Estimated by a model fitted to DFT

The Ga_C substitutional defect next to N substituting for Si in 4H-SiC was studied in surrogate HSE06, where its neutral binding energy equals 3.34 eV.
Within ML-HSE06, a complex of a niobium atom occupying a hafnium site and tungsten substituting for hafnium in monoclinic HfO2 in P21/c is found to have a binding energy (positive if they attract) (Nb_Hf(0) + W_Hf(0) → Nb_Hf–W_Hf(0)) of 0.05 eV.